Estimates for ideal, clean interfaces

compound & functional & remark & result \\
\hline
Zr$_5$Te$_4$(110)/tetragonal YSi$_2$(001) & estimated r²SCAN+rVV10 & - & separation work 1.12 J m-2 \\
MgSiAs$_2$(001)/BaWO$_4$(001) & estimated r²SCAN+rVV10 & - & separation work 0.85 J m-2 \\
NiFe$_2$O$_4$(100) [spinel (110)]/Mg$_2$GeO$_4$(110) & estimated r²SCAN+rVV10 & - & separation work 4.62 J m-2 \\
Rh(111)/AgI(110) & estimated r²SCAN+rVV10 & this method failed a lab check: work of separation & separation work 1.1 J m-2 \\
RuAl(100)/PdSb$_2$(100) & estimated r²SCAN+rVV10 & - & separation work 3.46 J m-2 \\
WB$_2$(0001)/MnS(100) & estimated r²SCAN+rVV10 & this method failed a lab check: work of separation & separation work 2.44 J m-2 \\
Fd-3m Si(110) on I-42d CuGaTe2(110) & estimated r²SCAN+rVV10 & - & separation work 1.24 J m-2 \\
CuTe(001)/VB$_2$(10$\bar{1}$2) & estimated r²SCAN+rVV10 & - & separation work 1.47 J m-2 \\
Ti$_3$AlC$_2$(0001)/LaZn$_5$(0001) & estimated r²SCAN+rVV10 & - & separation work 3.95 J m-2 \\
NiSb(10$\bar{1}$1)/ZnCr$_2$O$_4$(100) & estimated r²SCAN+rVV10 & this method failed a lab check: work of separation & separation work 1.72 J m-2 \\
LaH$_2$(111)/Nb(110) & estimated r²SCAN+rVV10 & - & separation work 2.07 J m-2 \\
Fm-3m NaCl(100) on Pnma SrHfO3(101) & estimated r²SCAN+rVV10 & - & separation work 1.12 J m-2 \\
CdTe(100)/Rb$_2$P$_3$(001) & estimated r²SCAN+rVV10 & - & separation work 0.48 J m-2 \\
BaSrTi$_2$O$_6$(100) [perovskite (110)]/CaNb$_2$O$_6$(100) & estimated r²SCAN+rVV10 & - & separation work 0.96 J m-2 \\
SrTiO$_3$(100)/Cu$_2$ZnSnSe$_4$(100) & estimated r²SCAN+rVV10 & - & separation work 0.42 J m-2 \\
Nb(111)/fcc Co(100) & estimated r²SCAN+rVV10 & - & separation work 4.35 J m-2 \\
VN(100)/hexagonal Co(10$\bar{1}$0) & estimated r²SCAN+rVV10 & - & separation work 2.88 J m-2 \\
R-3m Sb(0001) on Pmn21 TaIrTe4(001) & estimated r²SCAN+rVV10 & - & separation work 0.31 J m-2 \\
BaTe$_2$(112)/MgGeAs$_2$(110) & estimated r²SCAN+rVV10 & - & separation work 0.53 J m-2 \\
ZrRu(111)/Y$_2$BiO$_2$(101) & estimated r²SCAN+rVV10 & - & separation work 2.27 J m-2 \\
Ti(0001)/FeNi(001) & estimated r²SCAN+rVV10 & - & separation work 4.88 J m-2 \\
Au(110)/ThRh$_3$(100) & estimated r²SCAN+rVV10 & - & separation work 2.94 J m-2 \\
Mo(100)/cubic GeTe(100) & estimated r²SCAN+rVV10 & this method failed a lab check: work of separation & separation work 3.37 J m-2 \\
SrPd$_5$(10$\bar{1}$0)/PdGe(011) & estimated r²SCAN+rVV10 & - & separation work 3.08 J m-2 \\
TiAl(101) on AlN(11−20) (wurtzite structure) & estimated r²SCAN+rVV10 & this method failed its lab check & ideal work of separation (W$_{sep}$) 2.26 J m-2 \\
Sr(111)/NbC(001) (rock salt type) interface & estimated r²SCAN+rVV10 & this method has passed no lab check, and failed one on pairs that react & ideal work of separation (W$_{sep}$) 1.44 J m-2 \\
hexagonal NbN(10$\bar{1}$2)/FePt(001) & estimated r²SCAN+rVV10 & - & separation work 3.98 J m-2 \\
Pm-3m BaZrO3(110) on Fm-3m SnF3(100) & estimated r²SCAN+rVV10 & - & separation work 1.36 J m-2 \\
FePd(101)/CdP$_2$(110) & estimated r²SCAN+rVV10 & this method failed a lab check: work of separation & separation work 1.68 J m-2 \\
Be(10$\bar{1}$1)/NbB(001) & estimated r²SCAN+rVV10 & - & separation work 3.85 J m-2 \\
Ba$_2$ZnSb$_2$(011)/hexagonal MoS$_2$(0001) & estimated r²SCAN+rVV10 & - & separation work 0.38 J m-2 \\
V(110) on RhSi(001) (FeSi structure) & estimated r²SCAN+rVV10 & this method has passed no lab check, and failed one on pairs that react & ideal work of separation (W$_{sep}$) 4.4 J m-2 \\